Estimates from a network trained on simulations

ML-r2SCAN+U gives a (100)-oriented surface of Sr₂Mn(PO₄)(P₂O₇) (space group No. 14) (from the bulk band edges) an ionization potential of 6.86 eV.